Machine-learning estimates for materials that may not exist (not simulated directly)

We ran ML-r2SCAN on Ti₂Ru₃Sr₅KO₁₈ in R3 and found that its abs(P(E_F)) is 39.9 %. When the (010) TiCoSr₄O₈ surface in Cmmm is calculated with ML-r2SCAN+U, the predicted surface bandgap E_g is 1.54 eV.